Estimates from a network trained on simulations for possibly hypothetical materials (not simulated directly)

When the N self-interstitial in Si3N4 (trisilicon tetranitride) (space group No. 227) is calculated with ML-HSE06 (remark: further charges may be stable), the charge-state transition level (+1/0) referenced to the VBM is 1.9 eV.

When the zirconium tin oxide ZrSn2O6 (space group No. 65) is calculated with ML-r2SCAN, quasi-harmonic to first order, the mean linear thermal expansion coefficient at room temperature from r2SCAN is 3 10⁻⁶/K.

When an As vacancy in Ge2As3O4F11 (space group No. 164) is calculated with ML-HSE06 (remark: further charges may be stable), the charge-state transition level (0/-1) referenced to the VBM is 2.7 eV.

When the radium yttrium fluoride RaYF5 (space group No. 15) is calculated with ML-G0W0 with spin-orbit coupling, the predicted band gap is 11.0 eV.

When ScPt5 (space group P6/mmm) is calculated with ML-PBEsol + spin-orbit coupling, the electrical resistivity at 300 K is 28 micro-ohm cm.

We ran ML-r2SCAN on crystalline PtRu on amorphous ZrO2 with 4.5 O/nm² between them (remark: a learned potential made the glass) and found that its unrelaxed W_sep is 2.0 J m⁻².

We ran ML-HSE06 on C incorporated on the O sublattice in BaGeTeO6 (space group No. 149) (remark: further charges may be stable) and found that its charge-state transition level (+1/0) referenced to the VBM is 3.3 eV.

When the mercury aluminum sulfide HgAl2S4 (space group No. 82) is calculated with ML-r2SCAN, quasi-harmonic to first order, the mean linear thermal expansion coefficient at room temperature from r2SCAN is 7 10⁻⁶/K.